A fitted model's guesses for possibly hypothetical materials (not first-principles results):

[ML-r²SCAN] Mg9Zr2InNi4Pd8 (C2/m, #12), (31-2) surface plane: E_vac − E_F = 4.11 eV
[ML-r²SCAN] Al2O3-MgO-La2O3 glass (molar ratio 39.1:49.6:11.3) (remark: a learned potential made the glass): DC dielectric constant = 11.6
[ML-HSE06] orthorhombic perovskite NdScO3, (101) surface plane, from the bulk band edges (remark: 4f levels left out): E_vac − E_VBM = 5.94 eV
[ML-r²SCAN] MoNi4/ZnO (0001) Schottky junction: interfacial energy = 2.13 J m-2